Approximate values from a learned model for real and hypothetical materials (not first-principles results).

Calculations on MnI₂ [P3̄m1, No. 164] with ML-r²SCAN+U+rVV10 yield a vibrational Helmholtz energy A_vib at 200 K of -23.6 meV per atom.

Calculations on UHo₂O₆ [P3̄1m, No. 162] with ML-r²SCAN+U yield a vibrational Helmholtz energy A_vib at 200 K of 47.0 meV per atom.

Calculations on Co₂BaO₄ [Cmc2₁, No. 36] with ML-r²SCAN+U yield a vibrational Helmholtz energy A_vib at 200 K of 43.7 meV per atom.

Calculations on Dy2CuY8O16 [P21/c] with ML-r2SCAN yield a vibrational Helmholtz energy A_vib at 200 K of 46.7 meV per atom.

With ML-r2SCAN, we obtain for ScCa₂RbSb₂TeO₁₂ [P1, No. 1] a vibrational Helmholtz energy A_vib at 200 K of 56.4 meV per atom.

With ML-r2SCAN, we obtain for TiMgCu₂S₄ [I4̄2m, No. 121] a vibrational Helmholtz energy A_vib at 200 K of 20.8 meV per atom.

Calculations on CuAsSbO₆ [P3̄1c, No. 163] with ML-r2SCAN yield a vibrational Helmholtz energy A_vib at 200 K of 65.6 meV per atom.

With ML-r2SCAN, we obtain for TiNiSi-type AlPdY a vibrational Helmholtz energy A_vib at 200 K of 5.7 meV per atom.

With ML-r2SCAN, we obtain for CrPSe₃S [C2/m, No. 12] a vibrational Helmholtz energy A_vib at 200 K of 18.4 meV per atom.

With ML-r²SCAN+rVV10, we obtain for N4Sb3As [P-43m] a vibrational Helmholtz energy A_vib at 200 K of 46.1 meV per atom.

Calculations on Fe₂ZnBeBa₂F₁₄ [C2/c, No. 15] with ML-r²SCAN+U yield a vibrational Helmholtz energy A_vib at 200 K of 37.7 meV per atom.

Calculations on BeBH₄Pb₂Au₂F₁₁ [Pm, No. 6] with ML-r²SCAN+rVV10 yield a vibrational Helmholtz energy A_vib at 200 K of 77.8 meV per atom.

With ML-r²SCAN+U, we obtain for Rb4K2Mn2O5 [C2/m] a vibrational Helmholtz energy A_vib at 200 K of 8.9 meV per atom.

Calculations on WAl₃MnNd₉Se₂₂ [P1̄, No. 2] with ML-r²SCAN+rVV10 yield a vibrational Helmholtz energy A_vib at 200 K of -2.3 meV per atom.

Calculations on ScTe₅ [P4/m, No. 83] with ML-r2SCAN yield a vibrational Helmholtz energy A_vib at 200 K of -20.3 meV per atom.

Calculations on Zn₂Na₄Si₃O₁₀ [C2/c, No. 15] with ML-r2SCAN yield a vibrational Helmholtz energy A_vib at 200 K of 65.4 meV per atom.

With ML-r2SCAN, we obtain for Sc3NbN4 [P3m1] a vibrational Helmholtz energy A_vib at 200 K of 65.8 meV per atom.

With ML-r²SCAN+U, we obtain for W₂BaCaO₈ [I4̄, No. 82] a vibrational Helmholtz energy A_vib at 200 K of 49.7 meV per atom.

With ML-r2SCAN, we obtain for SrSiPbO₅ [C2/c, No. 15] a vibrational Helmholtz energy A_vib at 200 K of 57.4 meV per atom.

Calculations on Hf₄ScC₅ [I4/m, No. 87] with ML-r2SCAN yield a vibrational Helmholtz energy A_vib at 200 K of 56.6 meV per atom.

Calculations on Co₆SrRb₄Se₉ [Cmc2₁, No. 36] with ML-r²SCAN+rVV10 yield a vibrational Helmholtz energy A_vib at 200 K of -8.9 meV per atom.

With ML-r2SCAN, we obtain for IrCu₂InPu [Pm3̄m, No. 221] a vibrational Helmholtz energy A_vib at 200 K of -13.3 meV per atom.

With ML-r2SCAN, we obtain for CaPdAl [Pnma] a vibrational Helmholtz energy A_vib at 200 K of 8.4 meV per atom.

With ML-r²SCAN+rVV10, we obtain for Hg₃Te₂Br₂ [I2₁3, No. 199] a vibrational Helmholtz energy A_vib at 200 K of -40.4 meV per atom.

Calculations on Ba₃SeTe₂ [Immm, No. 71] with ML-r²SCAN+rVV10 yield a vibrational Helmholtz energy A_vib at 200 K of -27.0 meV per atom.

With ML-r²SCAN+rVV10, we obtain for Ga₂ZnCl₈ [C2/c, No. 15] a vibrational Helmholtz energy A_vib at 200 K of 4.5 meV per atom.

Calculations on Ga₂ZnP₂S [P2₁, No. 4] with ML-r²SCAN+rVV10 yield a vibrational Helmholtz energy A_vib at 200 K of 27.1 meV per atom.

Calculations on C12H14N4Se2 [P-1] with ML-r²SCAN+rVV10 yield a vibrational Helmholtz energy A_vib at 200 K of 199.5 meV per atom.

Calculations on NiCu₂MgBa₂F₁₂ [Cmcm, No. 63] with ML-r²SCAN+U yield a vibrational Helmholtz energy A_vib at 200 K of 31.0 meV per atom.

Calculations on PtYBr₇ [P2₁/c, No. 14] with ML-r2SCAN yield a vibrational Helmholtz energy A_vib at 200 K of -13.4 meV per atom.

Calculations on NiLiH₃ [Pm3̄m, No. 221] with ML-r2SCAN yield a vibrational Helmholtz energy A_vib at 200 K of 133.7 meV per atom.

Calculations on Rb₂KP₃Cl₃F₉ [P1, No. 1] with ML-r2SCAN yield a vibrational Helmholtz energy A_vib at 200 K of 21.6 meV per atom.